largely disordered BaW/a-HfSiO4 was studied in ML-r²SCAN (remark: a learned potential made the glass; this method failed a lab check), where its effective work function equals 3.53 eV.

Y4KMo2O12 [P-1] was studied in ML-r2SCAN+U, where its mean electron mass equals 6.0 electron masses.